Predictions of a model fitted to DFT for possibly hypothetical materials

With ML-r2SCAN+U, we obtain for Sn$_{2}$FeZnO$_{6}$ (P1, No. 1) an estimated band gap of 0.55 eV.
With ML-r2SCAN+rVV10 with HSE06 band edges, we obtain for rhodium(111) deposited on rock salt-structured sodium chloride (110) an electron barrier of 2.81 eV.
With ML-DFT (r2SCAN), we obtain for a (11$\bar{2}$0) slab of CuPdBaSi (R3m, No. 160) an adsorption energy of N by r2SCAN of -0.64 eV.
Calculations on a-W$_{0.71}$Al$_{0.21}$Zr$_{0.08}$O$_{2.605}$ with ML-r2SCAN+rVV10 (remark: a learned potential made the glass) yield a formation energy of -2.46 eV/atom.
Calculations on La on Ca's site in CaO (P63mc) with ML-hybrid DFT (HSE06) (remark: further charges may be stable) yield a transition level above valence band (+1/0) of 4.73 eV.
With ML-r2SCAN+rVV10 with HSE06 band edges, we obtain for S at the P position (S$_\text{P}$) in indium monophosphide (InP) (F$\bar{4}$3m, No. 216) (remark: further charges may be stable) a transition level above valence band (+1/0) of 1.41 eV.
With ML-r2SCAN+rVV10, we obtain for HfLi$_{2}$Te$_{3}$ (C2/m, No. 12) a mean electron mass of 0.54 electron masses.
With ML-DFT (PBEsol), we obtain for a (112) slab of PtWZr (Imma, No. 74) a surface energy of 2.60 J/m².
With ML-r2SCAN+rVV10, we obtain for a (001) slab of NbAcS$_{4}$ (I4$_{1}$/a, No. 88) a surface energy of 0.51 J/m².
Calculations on amorphous SiO2/HfO2 with an oxide layer of Gd, at 10.9×10¹⁴ cations/cm² with ML-DFT (r2SCAN) (remark: a learned potential made the glass; this method failed a lab check; the HfO2 is largely crystalline) yield a threshold shift of -0.446 V.
Calculations on SnBa$_{3}$H$_{3}$INF$_{9}$ (P2$_{1}$/c, No. 14) with ML-DFT (r2SCAN) yield a hole mass of 7.0 m_e.
With ML-r2SCAN+rVV10 with HSE06 band edges, we obtain for the praseodymium oxyselenide (0001)/barium zinc oxysulfide (001) interface (remark: 4f levels left out) a valence offset (film less substrate) of 0.08 eV.
Calculations on a (1$\bar{1}$0) slab of ordered SrMg$_{0.5}$Hg$_{0.5}$SnS$_{4}$ (P$\bar{1}$, No. 2) (from the bulk band edges) with ML-r2SCAN+rVV10 yield an ionization potential of 6.20 eV.
With ML-r2SCAN+rVV10 with HSE06 band edges, we obtain for CuZn(110) deposited on orthorhombic perovskite-structured strontium stannate (001) an electron barrier of 0.33 eV.
Calculations on MnGe (P6/mmm) with ML-DFT (r2SCAN) yield a plasma frequency of 4.15 eV.
With ML-DFT (r2SCAN), we obtain for a (11$\bar{2}$3) slab of RuRh$_{2}$MgO$_{6}$ (R3, No. 146) an ionization potential of 5.05 eV.